Estimates for ideal, clean interfaces

Within ML-estimated r2SCAN+rVV10, cubic Laves phase LuIr₂ (110) with a cubic NiAl (110) overlayer is found to have a work of separation of 3.58 J/m2.
inverse perovskite Ti₃AlN (110) with an orthorhombic Ni₂Si (001) overlayer was studied in ML-estimated r2SCAN+rVV10, where its work of separation equals 4.88 J/m2.
La (111)/olivine-structured BeAl₂O₄ (101) was studied in ML-estimated r2SCAN+rVV10 (remark: this method failed a lab check: a work of adhesion's change between two substrates), where its work of separation equals 1.76 J/m2.
Within ML-estimated r2SCAN+rVV10, monoclinic TaTe₂ (201̄) with a δ-TaNi₃ (001) overlayer is found to have a work of separation of 1.67 J/m2.
Ti(0001) on RhSi(001) (FeSi structure) was studied in ML-estimated r2SCAN+rVV10 (remark: this method has passed no lab check, and failed one on pairs that react), where its work of separation equals 4.33 J/m2.
monoclinic AlWO₄ (201̄) with a 2H delafossite AgAlO₂ (101̄0) overlayer was studied in ML-estimated r2SCAN+rVV10, where its work of separation equals 0.47 J/m2.
Within ML-estimated r2SCAN+rVV10, β-Ta₂N (101̄0) with an orthorhombic Hf₃AlN (021) overlayer is found to have a work of separation of 3.98 J/m2.
InSe (0001) (P6₃/mmc) with a hexagonal Mg (0001) overlayer was studied in ML-estimated r2SCAN+rVV10 (remark: this method failed a lab check: work of separation), where its work of separation equals 0.29 J/m2.
Al₃Sc (111)/cubic perovskite-structured SrMoO₃ (110) was studied in ML-estimated r2SCAN+rVV10 (remark: this method has passed no lab check, and failed one on pairs that react), where its work of separation equals 1.92 J/m2.
Within ML-estimated r2SCAN+rVV10, rhombohedral MgPSe₃ (0001) with a bct In (110) overlayer (remark: this method failed a lab check: work of separation) is found to have a work of separation of 0.32 J/m2.
Within ML-estimated r2SCAN+rVV10, Fm-3m ZrC(100) on R-3m Ti8C5(01-15) is found to have a work of separation of 1.93 J/m2.
Pnma ZrGe(001) on P-4m2 AlInP2(112) [zincblende (110)] was studied in ML-estimated r2SCAN+rVV10 (remark: this method failed a lab check: work of separation), where its work of separation equals 1.32 J/m2.
hexagonal NbSi₂ (0001) with a monoclinic Pt₃Si (111̄) overlayer was studied in ML-estimated r2SCAN+rVV10, where its work of separation equals 3.95 J/m2.
anti-ThCr2Si2-type Gd₂BiO₂ (001) with a tetragonal W₂B (101) overlayer was studied in ML-estimated r2SCAN+rVV10, where its work of separation equals 3.23 J/m2.
Within ML-estimated r2SCAN+rVV10, orthorhombic CuSbS₂ (001) with a cubic Ar (100) overlayer is found to have a work of separation of 0.14 J/m2.
hexagonal V₂AlC (0001) with a tetragonal Mo₂N (001) overlayer was studied in ML-estimated r2SCAN+rVV10, where its work of separation equals 4.75 J/m2.